Machine-learning estimates, not calculations

hexagonal La2O3, nearest-neighbour pair of Cl at a site normally held by O and Na at an interstitial site | ML-HSE06 (remark: shallow levels aren't counted) | +4/+2 level below the conduction band minimum: 4.89 eV
monoclinic HfO2 [P21/c], single Li interstitial adjacent to the F_O substitutional defect | surrogate HSE06 (remark: shallow levels aren't counted) | energy of the 0/-2 transition below the conduction band bottom: 0.08 eV
4H-SiC, nearest-neighbor pair of a Cu atom at an interstitial site and S replacing a Si atom | estimated HSE06 (remark: shallow levels aren't counted) | thermodynamic 0/-1 level above the valence band: 2.88 eV
cubic Sc2O3 [Ia-3], complex of the N-on-O substitution and interstitial Mn at nearest-neighbour separation | ML-HSE06 | binding energy (positive if they attract) (N_O(0) + Mn_i(+2) → N_O–Mn_i(+2)): 1.66 eV